crystal, space group, functional, remark, highest phonon wavenumber at q = 0 (without LO–TO splitting) [cm^-1]
K4Na4TlIn3Bi4, Pnna, ML-r2SCAN, without LO-TO splitting, 186